A fitted model's guesses for real and hypothetical materials (not calculations):

With ML-r2SCAN, we obtain for amorphous Fe78Ta18Zr4 (remark: a learned potential made the glass) a density of 9.93 g cm⁻³. With ML-r2SCAN+rVV10, we obtain for amorphous In41Ga25Sn25W9 oxide (remark: a learned potential made the glass) a density of 6.50 g cm⁻³. With ML-r2SCAN, we obtain for amorphous Fe38Ta20Co10B32 (remark: a learned potential made the glass) a density of 10.30 g cm⁻³. Calculations on amorphous (Ta2O5)0.55(TeO2)0.341(HfO2)0.109 with ML-r2SCAN+rVV10 (remark: a learned potential made the glass) yield a density of 7.15 g cm⁻³. With ML-r2SCAN+rVV10, we obtain for amorphous (HfO2)0.675(In2O3)0.205(GeO2)0.12 (remark: a learned potential made the glass) a density of 8.10 g cm⁻³. With ML-r2SCAN, we obtain for amorphous Mn71Nb14Si15 (remark: a learned potential made the glass) a density of 6.30 g cm⁻³. Calculations on amorphous W68B32 with ML-r2SCAN (remark: a learned potential made the glass) yield a density of 16.38 g cm⁻³. With ML-r2SCAN, we obtain for amorphous Ni83P17 (remark: a learned potential made the glass) a density of 8.34 g cm⁻³. Calculations on amorphous Ti45B41C8Cr6 with ML-r2SCAN (remark: a learned potential made the glass) yield a density of 4.81 g cm⁻³. With ML-r2SCAN+rVV10, we obtain for amorphous Al41Si24Ba22Cu13 oxide (remark: a learned potential made the glass) a density of 3.70 g cm⁻³. Calculations on amorphous (SnO2)0.7(GeO2)0.25(ZrO2)0.05 with ML-r2SCAN+rVV10 (remark: a learned potential made the glass) yield a density of 5.97 g cm⁻³. With ML-r2SCAN+rVV10, we obtain for amorphous (Li2O)0.449(HfO2)0.551 (remark: a learned potential made the glass) a density of 6.18 g cm⁻³. Calculations on amorphous (ZnO)0.794(ZrO2)0.175(Nb2O5)0.031 with ML-r2SCAN+rVV10 (remark: a learned potential made the glass) yield a density of 5.53 g cm⁻³. With ML-r2SCAN+rVV10, we obtain for amorphous Ge43Hf23Ta18Te16 oxide (remark: a learned potential made the glass) a density of 5.98 g cm⁻³. With ML-r2SCAN+rVV10, we obtain for amorphous Ta87Ga8Nb5 oxide (remark: a learned potential made the glass) a density of 7.11 g cm⁻³. With ML-r2SCAN+rVV10, we obtain for amorphous (TeO2)0.64(GeO2)0.36 (remark: a learned potential made the glass) a density of 5.14 g cm⁻³. Calculations on amorphous Ge26Te14S60 with ML-r2SCAN+rVV10 (remark: a learned potential made the glass) yield a density of 3.14 g cm⁻³. With ML-r2SCAN+rVV10, we obtain for amorphous Zn0.49Sn0.28Si0.23Ox (remark: a learned potential made the glass) a density of 5.12 g cm⁻³. Calculations on amorphous Al65Mo35 oxide with ML-r2SCAN+rVV10 (remark: a learned potential made the glass) yield a density of 4.21 g cm⁻³. Calculations on amorphous W15Sb5Se80 with ML-r2SCAN+rVV10 (remark: a learned potential made the glass) yield a density of 5.08 g cm⁻³. With ML-r2SCAN+rVV10, we obtain for amorphous (Al2O3)0.347(Nb2O5)0.195(Y2O3)0.153(WO3)0.305 (remark: a learned potential made the glass) a density of 4.74 g cm⁻³. With ML-r2SCAN, we obtain for amorphous Ni67Au33 (remark: a learned potential made the glass) a density of 13.29 g cm⁻³. With ML-r2SCAN+rVV10, we obtain for amorphous Ta77Zr14Si6Mg3 oxide (remark: a learned potential made the glass) a density of 6.94 g cm⁻³. With ML-r2SCAN+rVV10, we obtain for amorphous Bi0.43La0.34Sc0.23O0.6N0.6 (remark: a learned potential made the glass) a density of 6.60 g cm⁻³. Calculations on amorphous La0.45Hf0.35W0.2O1.486N0.326 with ML-r2SCAN+rVV10 (remark: a learned potential made the glass) yield a density of 7.44 g cm⁻³. Calculations on amorphous Hf83Y14Si3 oxynitride with 35% N with ML-r2SCAN+rVV10 (remark: a learned potential made the glass) yield a density of 9.09 g cm⁻³. Calculations on amorphous Hf0.66Zr0.21Al0.07Si0.06O1.429N0.357 with ML-r2SCAN+rVV10 (remark: a learned potential made the glass) yield a density of 8.12 g cm⁻³. Calculations on amorphous (TeO2)0.508(GeO2)0.216(SiO2)0.195(Bi2O3)0.081 with ML-r2SCAN+rVV10 (remark: a learned potential made the glass) yield a density of 5.32 g cm⁻³. With ML-r2SCAN+rVV10, we obtain for amorphous Si12As82Te6 (remark: a learned potential made the glass) a density of 4.56 g cm⁻³. With ML-r2SCAN+rVV10, we obtain for amorphous (Ga2O3)0.491(In2O3)0.263(CaO)0.246 (remark: a learned potential made the glass) a density of 5.46 g cm⁻³. Calculations on amorphous W8Te92 with ML-r2SCAN+rVV10 (remark: a learned potential made the glass) yield a density of 5.86 g cm⁻³. Calculations on amorphous Hf0.62Ta0.38O2.03N0.107 with ML-r2SCAN+rVV10 (remark: a learned potential made the glass) yield a density of 8.98 g cm⁻³.